Surrogate-model predictions

crystal & functional & remark & work of separation [J/m²] \\
\hline
tetragonal Sn(100) covered by hexagonal close-packed Os(101̄1) & estimated r2SCAN+rVV10 & - & 3.6 \\
palmierite-type Sr₃V₂O₈(0001) covered by hexagonal Hf₃Al₃C₅(0001) & estimated r2SCAN+rVV10 & this method failed a lab check: work of separation & 1.8 \\
hexagonal SrPd₅(101̄0) covered by tetragonal Ta₄N₅(100) & estimated r2SCAN+rVV10 & - & 2.9 \\
Pm-3m LuMg(110) on Fm-3m PbSe(110) & estimated r2SCAN+rVV10 & this method failed a lab check: work of separation & 1.8 \\
Pmn21 AgCd2GaS4(100) on I41/amd ThSiO4(100) & estimated r2SCAN+rVV10 & - & 0.8 \\
antifluorite Be₂C(111) covered by zircon-type CaCrO₄(110) & estimated r2SCAN+rVV10 & - & 1.2 \\
film of Cu(001) on Fe2P-structured Pd₂Si(0001) & estimated r2SCAN+rVV10 & this method has passed no lab check, and failed one on pairs that react & 2.9 \\
film of AgMg(110) on rock salt-structured SrO(001) & estimated r2SCAN+rVV10 & this method failed a lab check: a work of adhesion's change between two substrates & 0.7 \\
Pm-3m FeRh(100) on R-3m NaInS2(10-14) & estimated r2SCAN+rVV10 & this method failed a lab check: work of separation & 1.9 \\
cubic ScAl₃(110) covered by perovskite Ti₃AlN(110) & estimated r2SCAN+rVV10 & - & 4.5 \\
Im-3m Nb(111) on Fm-3m Au(110) & estimated r2SCAN+rVV10 & - & 4.2 \\
orthorhombic SrCO₃(100) covered by orthorhombic Ni₃B(010) & estimated r2SCAN+rVV10 & this method failed a lab check: work of separation & 1.2 \\
I4/m Hf5Te4(100) on F-43m InP(110) & estimated r2SCAN+rVV10 & this method failed a lab check: work of separation & 0.5 \\
cubic LaTe(100) covered by perovskite Ti₃AlN(100) & estimated r2SCAN+rVV10 & - & 1.3 \\
trigonal GeO₂(101̄1) covered by trigonal Te(101̄0) & estimated r2SCAN+rVV10 & - & 0.6 \\
rhombohedral Ti₂O₃(011̄2) covered by hexagonal MoN(112̄0) & estimated r2SCAN+rVV10 & - & 3.2 \\